crystal  symmetry  functional  lowest of the three principal unscreened plasma energies [eV]
Mo₅Ta  #65  ML-r²SCAN  7.2
Au8ZnAl2  C2/m  ML-r²SCAN  5.7
Sc₅La₃  #63  ML-r²SCAN  2.0
Mg₃Rh₄La  #166  ML-r²SCAN  3.8